Estimated by a model fitted to DFT

formula & case & functional & remark & result \\
\hline
monoclinic ZrO2 & In substituting for Zr complexed with interstitial N & ML-predicted HSE & shallow levels aren't counted & triple donor level (+3/+2) below Ec 4.96 eV \\
GaN & I substituting for N complexed with interstitial C & ML-HSE & shallow levels aren't counted & triple donor level (+3/+2) below Ec 2.53 eV \\
m-HfO2 & La substituting for Hf complexed with interstitial N & estimated HSE & shallow levels aren't counted & acceptor level (0/-1) below Ec 2.85 eV \\
Si & substitutional In atom complexed with interstitial N & ML-HSE & shallow levels aren't counted & acceptor level (0/-1) below Ec 0.02 eV \\
InP & Cu substituting for In complexed with Ga substituting for P & ML-HSE & shallow levels aren't counted & transition level (+2/0) below Ec 0.7 eV \\